Surrogate-model predictions

film of Co2FeSi (100) on Nb4AlC3 (0001); surrogate r²SCAN+rVV10; work of separation 5.1 J/m²
Fd-3m C(100) on R-3c NdAlO3(11-20); surrogate r²SCAN+rVV10; work of separation 1.8 J/m²